Estimates, from a fitted model

# ML-estimated bulk modulus K [GPa]; ML-estimated highest Raman-active frequency [cm-1]; ML-estimated atomic volume Ω [Å³]
CTl6: 34.8 270 26.4
SrNiC2O6: 91 1500 11.15
Rb4YSb2As6Cu: 25.8 290 30.9
Dy0.02Sc1.98O3: 188 690 11.93
HoTiO3: 168 640 11.53
Sr(SN)2: 33.5 1500 19.20
Al0.768P0.032Co6.32Mo0.88: 200 310 11.57
Sm1.99Sr0.01O2Te: 84 450 20.2
Ti3VAg3ClF23: 22.3 760 14.42
CaSr2S2: 40.9 260 31.1
La3Nd5Se12: 69 210 26.8
Sr(TeO3)2: 92 780 13.87
monoclinic Cs3EuGe2O7 (No. 15): 51 800 19.55
Ca2TaCoS6: 64 400 20.0
NdMnAsO0.99F0.01: 74 420 18.39
Ti2Al2Se8Pb: 31.7 420 25.1
tetragonal Mg2Fe25 (No. 118): 137 340 12.46
Ti0.68Hf0.32H2: 131 1500 7.76
GeClO: 16.2 790 21.3
Nd5Ga3: 52 170 27.7
PtH (platinum hydride): 215 740 8.83
Fe0.9Al0.1HO2: 135 1900 8.68
K4BeGa2As4: 28.8 550 26.8
Pmmn ScClO: 40.5 610 18.25